{"compound": "Si0.81P0.19 glass (density 2.564 g/cm³)", "method": "ML-r2SCAN+rVV10", "remark": "a learned potential made the glass", "formation energy E_f [eV/atom]": 0.2}
{"compound": "Ni2BiSbO6", "space_group": "C2/m", "system": "(001) surface, from the bulk band edges", "method": "ML-DFT-r2SCAN", "ionisation energy [eV]": 4.7}
{"compound": "scheelite-type HfGeO4 (001) on rhombohedral NaRhO2 (10-14)", "method": "ML-r2SCAN+rVV10", "remark": "this method failed a lab check", "work of separation W_sep [J/m²]": 1.5}
{"compound": "monoclinic gadolinium(III) iodate", "space_group": "P21/c", "method": "ML-DFT-r2SCAN", "effective mass (holes) [m0]": 6}